Within ML-HSE06 with spin-orbit coupling where it matters, over all directions, NaLi2YP2 in Amm2 is found to have an electron effective mass m* of 0.46 m_e.